Rough figures, taken from calculations and perturbed at random

Formula; Space group; System; Theory; Remark; Result
silicon; -; N_Si-Pt_Si pair; approximate HSE06; N_Si–Pt_Si(-1) has rearranged away from the named sites; pair binding energy at total charge -1 2.21 eV
α-Al2O3; R-3c; Ga on Al's site next to N on O's site; approximate HSE06; -; binding energy associated with Ga_Al(0) + N_O(0) → Ga_Al–N_O(0) 0.11 eV
crystalline InGaZnO4, with Ga and Zn ordered in rows; -; Al at a site normally held by Ga adjacent to Al occupying one Ga site; approximate HSE06; -; complex binding energy, Al_Ga(0) + Al_Ga(0) → Al_Ga–Al_Ga(0) -0.2 eV
wurtzite AlN; -; C_N-Hf_Al pair; approximate HSE06; -; charge-neutral pair binding energy 4.4 eV
3C-SiC; -; nitrogen replacing a carbon atom beside aluminum substituting for silicon; approximate HSE06; -; binding energy when E_F lies at mid-gap 1.25 eV
o-HfO2; Pca21; Ti_Hf-Y_Hf pair; approximate HSE06; -; binding energy for Ti_Hf(-2) + Y_Hf(-1) → Ti_Hf–Y_Hf(-3) -0.01 eV
β-Si3N4; -; V_Si defect directly beside P on the Si sublattice; approximate HSE06; "the host may rearrange around P_Si–v_Si(0); P_Si–v_Si can rearrange into a lower defect; v_Si can rearrange into a lower defect"; charge-neutral pair binding energy 5 eV
zinc-blende ZnTe; -; Co(i)^+1, unpaired electrons: 2; approximate HSE06; The search reached its limit of time before it had tried every likely hop, so a lower path is likelier than usual; hopping barrier for long-range diffusion (in all three dimensions) 0.57 eV
bixbyite In2O3; Ia-3; nearest-neighbor pair of interstitial F and Mo at an In site; approximate HSE06; F_i can rearrange into a lower defect; neutral binding energy 2.21 eV
monoclinic ZrO2; -; extra, interstitial H atom beside a Nb_Zr substitution; approximate HSE06; -; energy released by the reaction Nb_Zr(-1) + H_i(-1) → Nb_Zr–H_i(-2) -0.14 eV
B4 ZnO; -; O vacancy beside Cl on the O site; approximate HSE06; -; E_B (neutral) -0.12 eV
B1 MgO; -; Ga_Mg-V_O complex; approximate HSE06; -; binding energy (positive if they attract) (Ga_Mg(-1) + v_O(0) → Ga_Mg–v_O(-1)) 1.06 eV
zinc-blende GaAs; -; Ga on As's site next to Zn on Ga's site; approximate HSE06; -; thermodynamic 0/-1 level above the valence band 0.06 eV